# Approximate values from a learned model for materials that may not exist (not calculations)

With ML-r²SCAN+U+rVV10, we obtain for Ga2FeAs3O11 (Pm) an estimated bandgap of 2.16 eV. Calculations on InPdRu₂O₆ (P2₁/c) with ML-r2SCAN yield an estimated bandgap of 0.00 eV. With an ML model of a learned potential, we obtain for amorphous Ga27Se4S69 a mass density ρ_m of 2.82 g/cm3. With ML-r2SCAN, we obtain for amorphous Sr78Si11La11 oxide (remark: a learned potential made the glass) a formation energy per atom (ΔE_f) of -2.98 eV atom⁻¹. With ML-HSE06, we obtain for Sn₂BaN₂ (Pnma) a heat of formation of -0.22 eV atom⁻¹. With ML-r²SCAN with HSE06 band edges, we obtain for substitutional Ti on the Fe site in Fe₂O₃ (Pbcn) (remark: further charges may be stable) a trap level E_t − E_v (+/0) of 2.82 eV. Calculations on CoS₂O₈ (I4/mmm) with ML-r²SCAN+U yield a m_e* of 7.8 m_e. Calculations on Ti₈Tc₃Si₅ (Pm-3m) with ML-PBEsol yield an electrical resistivity at 300 K of 96 μΩ-cm.